Neural-network predictions (not first-principles results)

ML-r2SCAN meta-GGA run on a-Fe0.78Mo0.15C0.07 (remark: a learned potential made the glass) finished: mass density = 8.1 g/cm3